Estimates, from a fitted model

For each compound: ML-estimated band gap [eV]; ML-estimated heat of formation [eV/atom]
Ba₂MnAg₁.₈₆S₀.₁₆Se₁.₈₄O₂, 1.2 -1.73
CdGeOS2, 3.0 -0.96
Cu1 P1 S1, 1.2 -0.29
Yb₀.₄La₀.₆Zn₃P₃, 0.58 -0.74
cubic In₀.₀₄Ga₀.₉₆N (F-43m, #216), 3.0 -0.67
FeBr3O9, 2.5 -0.25
Zn₀.₀₅Cd₀.₉₅Sc₂S₄, 2.3 -1.77
Zn₀.₆₆Cd₀.₃₄Te, 2.0 -0.55